Surrogate-model predictions

[ML-predicted hybrid DFT (HSE06)] tetragonal strontium titanium oxide (I4/mcm), defect pair of an As substitutional on Ti and an In substitutional on Ti (remark: shallow levels aren't counted): (0/2−) defect level above the top of the valence band = 3.01 eV
[ML-hybrid DFT (HSE06)] hafnon (hafnium orthosilicate), defect pair of a Hf vacancy and interstitial K: binding energy Eb for EF at midgap (positive = bound) = 3.9 eV
[ML-predicted DFT (r2SCAN)] 4H-carborundum (P6₃mc), Ti interstitial migration, net charge +4: migration barrier = 2.33 eV
[ML-hybrid DFT (HSE06)] zinc-blende ZnSe (F-43m), As on Se's site next to a vacancy of Zn (remark: shallow levels aren't counted): (+/−) defect level above the top of the valence band = 0.71 eV